Estimates, from a fitted model

For each compound: ML-estimated band gap [electron volts]; ML-estimated melting temperature [K]; ML-estimated volume per atom [Å^3]; ML-estimated total thermal conductivity [W m⁻¹ K⁻¹]
BSr6IO7: 4.56 1886 18.4 1.58
Cs2PtBr2I4: 1.33 743 38 0.488
RbB2P5O16: 7.97 1038 12.8 2.79
BiAlTeSe2: 0.83 1030 29 0.71
BaSiHgS4: 3.36 1247 26 0.68
monoclinic Lu2FeMnO6 (P21/c): 1.20 1989 11.3 3.11
RbAg2SbO3: 2.65 881 19.1 0.58
Ru0.2Ir0.8S1.97: 0.70 1610 16.3 9.5
Ba0.75Sr2.25Sc2Cu2S2O5: 3.05 1769 15.7 1.95
Na2Mo0.3W0.7SeO6: 3.95 888 14.3 1.31
Sr3HfTaCrN7: 1.62 2046 14.2 2.33
Cs2PtGe2: 0.91 1034 33 0.85
tetragonal La4Dy0.03InSb0.97S9 (P41212): 2.07 1507 25 0.72
AlAuS2: 2.88 1362 19.7 3.53
Zn0.82Cd0.18O: 2.78 1893 12.7 11.7
Rb4TaN3: 1.93 1026 24 1.44
Ga2BS: 1.85 993 16.7 11.2
K3Ta2As0.94P0.06Se11: 1.59 914 28 0.66
Li5AlTe4: 2.90 1167 25 2.01
LaBa2GdO5: 4.66 2166 18.4 1.19
La1.8Nd4.2CrGe2S14: 1.69 1578 22 0.87
KHfBiSe4: 1.09 1178 30 0.69
Rb2IrBr6: 1.49 757 31 0.62
orthorhombic Sc0.12Lu0.88F3 (Pnma): 9.53 1393 12.2 2.78